About these data: all values are estimated by a machine-learned model of the named method and are neither calculated nor measured. Some random noise has been added.

Estimated r2SCAN work of separation (relaxed, with the impurity staying on whichever surface gives the lower energy) for the Cu(111)/TiSi-terminated Ti5Si3(10-11) boundary decorated with F at a dose of 7.4e14 cm^-2 (remark: not checked against measurements): about 0.80 J m-2.
Note that the estimated r2SCAN+rVV10 impurity-modified work of separation for the Au(111)-on-OsO2(110) interface carrying 12.8 atoms/nm² of F (remark: this method has passed no lab check, and failed one on pairs that react) is 2.41 J m-2.
The estimated HSE06 value of the binding energy (positive if they attract) (between neutral defects) for a C_Si-Sb_Si pair in zinc blende Si0.5Ge0.5 (an ordered alloy) is about 0.6 eV.
In the estimated HSE06 description of the As–Cr complex (As_Si–Cr_i) in ZrSiO4 (I41/amd), the Eb (neutral pair from neutral constituents, energy cost of separating the pair) is about 1.16 eV.
Estimated HSE06 predicts the complex binding energy (isolated defects minus complex) for neutral defects for the Ag-P pair (AgSi–PSi) in zinc-blende SiGe (F-43m, ordered arrangement of the alloy atoms) to be 1.1 eV.
Modelling a nearest-neighbor V_N–Alᵢ pair in BN (F4̄3m) with estimated HSE06, one finds that the pairing energy for neutral pair from neutral constituents (energy released on pairing) is 5.4 eV.
The short answer is that the estimated r2SCAN segregation energy per atom (most stable interface position minus a position inside the semiconductor) for an interface between Pd and SiGe(001) containing a single Te atom replacing Si (remark: an idealized interface) is about -1.8 eV.
With exchange and correlation described by estimated HSE06, the pairing energy (neutral defects, positive if bound) for the Zr–N complex (Zr$_\text{i}$–N$_\text{Ge}$) in zinc blende Si$_{0.5}$Ge$_{0.5}$ (F$\bar{4}$3m, no. 216, an ordered alloy) is about 2.39 eV.
The estimated r2SCAN number for the work of separation after relaxation of an interface holding an amount of C equivalent to 1/2 ML between Au(111) and BaSO4(100) (remark: not checked against measurements) is 0.3 J m-2.
Result for a Br$_{\mathrm{Se}}$-Sc$_{\mathrm{i}}$ pair in 2H-tungsten diselenide, estimated HSE06 level, binding energy (positive if they attract) (between neutral defects): about -0.02 eV.
For Ag(111) on LaAlO3(10-14) with N impurities at 8.6e14 cm⁻² where the two meet (remark: not checked against measurements), we find the estimated r2SCAN relaxed work of adhesion to be 0.2 J m-2.
Note on the Coᵢ–Sb_Hf complex in zircon-type HfSiO₄: binding energy (positive if they attract) (between neutral defects) with estimated HSE06 is 2.0 eV.
